Surrogate-model predictions

compound & method & remark & separation work [J/m²] \\
\hline
cubic Ti3AlN (111) grown on cubic CoSi2 (111) & surrogate r2SCAN+rVV10 & - & 3.86 \\
cubic TbZn (100) grown on cubic TmAu (110) & surrogate r2SCAN+rVV10 & - & 2.4 \\
cubic Y2C3 (100) grown on cubic HfC (100) & surrogate r2SCAN+rVV10 & - & 1.63 \\
tetragonal TaRu (111) grown on hexagonal SrAgP (0001) & surrogate r2SCAN+rVV10 & this method failed a lab check: work of separation & 3.41 \\
rhombohedral MgCO3 (10-14) grown on cubic KI (100) & surrogate r2SCAN+rVV10 & - & 0.25 \\
orthorhombic ScGe2 (010) grown on cubic NbC (100) & surrogate r2SCAN+rVV10 & - & 1.89 \\
cubic InTe (110) grown on monoclinic Cu2GeS3 (010) & surrogate r2SCAN+rVV10 & this method failed a lab check: work of separation & 0.67 \\
cubic Mo3Ga (100) grown on cubic KI (100) & surrogate r2SCAN+rVV10 & this method failed a lab check: work of separation & 0.89 \\
hexagonal VP (10-10) grown on orthorhombic CoB (110) & surrogate r2SCAN+rVV10 & - & 3.87 \\
hexagonal Ti (0001) grown on tetragonal SnF4 (001) & surrogate r2SCAN+rVV10 & this method failed a lab check: work of separation & 4.71 \\
tetragonal AlGaAs2 (100) [zincblende (110)] grown on orthorhombic Na2PtO2 (010) & surrogate r2SCAN+rVV10 & - & 0.81 \\
cubic ScSe (100) grown on tetragonal TiH2 (101) & surrogate r2SCAN+rVV10 & - & 0.87 \\
cubic YNi2 (100) grown on cubic V3Sb (100) & surrogate r2SCAN+rVV10 & - & 3.93 \\
monoclinic TiO (20-1) grown on tetragonal Cu2CdSnTe4 (001) & surrogate r2SCAN+rVV10 & this method failed a lab check: work of separation & 1.77 \\
tetragonal Nb5Te4 (110) grown on hexagonal Si3N4 (10-10) & surrogate r2SCAN+rVV10 & this method failed a lab check: work of separation & 1.07 \\
Fm-3m GdSb(100) on Cmcm HfSi2(010) & surrogate r2SCAN+rVV10 & - & 2.17 \\